## Y2AgZn3Sn4 (P-6m2)
ML-r2SCAN meta-GGA results
DOS at E_F: 0.265 per eV per atom

## Y₂In₉Ga (P4/mmm, #123)
ML-r2SCAN meta-GGA results
DOS at E_F: 0.435 per eV per atom

## Y6Mg23Sn (Fm-3m)
ML-r2SCAN meta-GGA results
DOS at E_F: 0.579 per eV per atom

## Ti₈Ni₄CN₂O (R3m, #160)
ML-r2SCAN meta-GGA results
DOS at E_F: 0.637 per eV per atom